tetragonal CuInTeO6 (space group No. 102), (100) face | ML-r²SCAN | ionization energy: 7.6 eV
monoclinic C17H11CoN3O4 (space group No. 7), (111) face | ML-r²SCAN | ionization energy: 4.9 eV
orthorhombic TiZr2O6 (space group No. 58), (310) face | ML-r²SCAN | ionization energy: 7.2 eV
tetragonal Zr2GeO6 (space group No. 136), (110) face | ML-r²SCAN+rVV10 | ionization energy: 7.7 eV
Ca3La6InCo2O18 (space group P-1), (100) surface | ML-r²SCAN+U | ionization energy: 5.2 eV
orthorhombic BaMg2Si2GeP6 (space group No. 57), (111) face | ML-r²SCAN+rVV10 | ionization energy: 4.4 eV
orthorhombic Li5AlS4 (space group No. 62), (101) face | ML-r²SCAN | ionization energy: 5.1 eV
orthorhombic PbMgSe2 (space group No. 62), (101) face | ML-r²SCAN | ionization energy: 5.1 eV
tetragonal V2O5 (space group No. 91), (001) face | ML-r²SCAN | ionization energy: 8.5 eV
rhombohedral YIrMo3O12 (space group No. 148), (01-12) face | ML-r²SCAN | ionization energy: 6.6 eV
Zn4O3Se (space group I-42m), (102) surface | ML-r²SCAN | ionization energy: 6.0 eV
triclinic BaZn3(NH2)3F5 (space group No. 1), (02-1) face | ML-r²SCAN+D4 | ionization energy: 5.8 eV
tetragonal ZnBiAlO4 (space group No. 115), (001) face | ML-r²SCAN | ionization energy: 4.7 eV
tetragonal K2Li2TiS4 (space group No. 132), (100) face | ML-r²SCAN | ionization energy: 5.1 eV
triclinic Mg8Al8SbO8N7 (space group No. 1), (011) face | ML-r²SCAN | ionization energy: 4.3 eV
Nd3Ti3HO11 (space group P21/m), (001) surface | ML-r²SCAN (remark: 4f levels left out) | ionization energy: 6.3 eV
cubic InVO4 (space group No. 216), (111) face | ML-r²SCAN | ionization energy: 7.6 eV
monoclinic K3BI6 (space group No. 12), (100) face | ML-r²SCAN+rVV10 | ionization energy: 6.0 eV
trigonal Sc7P3S6 (space group No. 162), (11-20) face | ML-r²SCAN | ionization energy: 5.0 eV
tetragonal Rb2Sr2GeNb2O10 (space group No. 123), (001) face | ML-r²SCAN | ionization energy: 3.5 eV
orthorhombic Hf3N4 (space group No. 62), (100) face | ML-r²SCAN+rVV10 | ionization energy: 5.7 eV
trigonal B2PoF6 (space group No. 144), (01-11) face | ML-r²SCAN | ionization energy: 7.0 eV
HoMo(PO4)3 (space group R-3), (11-20) surface | ML-r²SCAN (remark: 4f levels left out) | ionization energy: 8.2 eV
orthorhombic KC2PO4N4H6 (space group No. 43), (110) face | ML-r²SCAN | ionization energy: 6.5 eV
CdInTeI (space group R3m), (01-12) surface | ML-r²SCAN+rVV10 | ionization energy: 5.1 eV
monoclinic Sr3Mg2BeZn3Sb6 (space group No. 10), (102) face | ML-r²SCAN | ionization energy: 3.8 eV
triclinic BaAcScZrO6 (space group No. 1), (1-11) face | ML-r²SCAN | ionization energy: 5.6 eV
tetragonal Be2Si7Te16 (space group No. 121), (101) face | ML-r²SCAN | ionization energy: 5.3 eV
spinel Co2CdO4, (111) face | ML-r²SCAN | ionization energy: 3.7 eV
tetragonal KSr2V4Si2N11 (space group No. 100), (110) face | ML-r²SCAN | ionization energy: 3.6 eV
tetragonal Y6Al3BiO15 (space group No. 112), (210) face | ML-r²SCAN+rVV10 | ionization energy: 5.2 eV
orthorhombic Hf2Ta2O9 (space group No. 38), (100) face | ML-r²SCAN+D4 | ionization energy: 7.4 eV